Estimated by a model fitted to DFT

When I41md TaAs(103) on Fm-3m Ir2P(111) is calculated with estimated r²SCAN+rVV10, the work of separation per unit area is 2.7 J/m².
When cubic LaMg₃ (100) on rhombohedral HgIn (112̄0) is calculated with estimated r²SCAN+rVV10, the work of separation per unit area is 1.92 J/m².